# Machine-learning estimates for known or invented materials (not first-principles results)

ML-r²SCAN gives GdNbSiN4 (Fddd) (at 300 K) an isotopically pure lattice thermal conductivity of 6.8 W/(m K). ML-r²SCAN+U predicts that TmScCo<sub>2</sub>PO<sub>8</sub> (P-1) (for T = 300 K) has an isotopically pure lattice thermal conductivity of 3.4 W/(m K). ML-r²SCAN predicts that GaBN<sub>2</sub> (Pna2<sub>1</sub>) (temperature: 300) has a mean lattice thermal conductivity with one isotope of each element at 300 K by the Boltzmann equation in r2SCAN of 65 W/(m K). ML-r²SCAN gives Sr<sub>3</sub>Ca<sub>9</sub>Mg<sub>4</sub>Sb<sub>2</sub>O<sub>27</sub> (C2/m) a mean lattice thermal conductivity with one isotope of each element at 300 K by the Boltzmann equation in r2SCAN of 2.76 W/(m K). ML-r²SCAN predicts that Mn<sub>4</sub>Te<sub>3</sub>S (R3m) has a mean lattice thermal conductivity with one isotope of each element at 300 K by the Boltzmann equation in r2SCAN of 3.08 W/(m K). ML-r²SCAN gives Al<sub>3</sub>RhS<sub>6</sub> (Fdd2) a mean lattice thermal conductivity with one isotope of each element at 300 K by the Boltzmann equation in r2SCAN of 6.6 W/(m K). ML-r²SCAN gives Ba<sub>3</sub>Sr<sub>3</sub>Lu<sub>8</sub>O<sub>18</sub> (C2) (for T = 300 K) an isotopically pure lattice thermal conductivity of 3.4 W/(m K). ML-r²SCAN predicts that Tb<sub>3</sub>Au<sub>3</sub>Sb<sub>4</sub> (I-43d) (temperature: 300) has a mean lattice thermal conductivity with one isotope of each element at 300 K by the Boltzmann equation in r2SCAN of 1.37 W/(m K). ML-r²SCAN+rVV10 predicts that Na<sub>2</sub>Re<sub>3</sub>S<sub>6</sub> (C2/c) (for T = 300 K) has an isotopically pure lattice thermal conductivity of 2.57 W/(m K). ML-r²SCAN+rVV10 predicts that BaSrSb4F24 (P1) (at 300 K) has an isotopically pure lattice thermal conductivity of 0.66 W/(m K). ML-r²SCAN gives TiW<sub>2</sub>MnFe<sub>5</sub>Al<sub>3</sub> (Cc) a mean lattice thermal conductivity with one isotope of each element at 300 K by the Boltzmann equation in r2SCAN of 21.5 W/(m K). ML-r²SCAN predicts that BaBOF<sub>3</sub> (P2<sub>1</sub>/c) (for T = 300 K) has an isotopically pure lattice thermal conductivity of 1.79 W/(m K). ML-r²SCAN+rVV10 gives PdSeIH (P-1) a mean lattice thermal conductivity with one isotope of each element at 300 K by the Boltzmann equation in r2SCAN of 3.4 W/(m K). ML-r²SCAN predicts that NaSr<sub>6</sub>Y<sub>3</sub>Bi<sub>3</sub>SbSe<sub>17</sub> (Cm) has a mean lattice thermal conductivity with one isotope of each element at 300 K by the Boltzmann equation in r2SCAN of 1.06 W/(m K). ML-r²SCAN predicts that Ba<sub>2</sub>ZrO<sub>4</sub> (I4/mmm) (for T = 300 K) has an isotopically pure lattice thermal conductivity of 3.7 W/(m K). ML-r²SCAN+U predicts that Li<sub>2</sub>FeInO<sub>4</sub> (I-4m2) (for T = 300 K) has an isotopically pure lattice thermal conductivity of 4.8 W/(m K).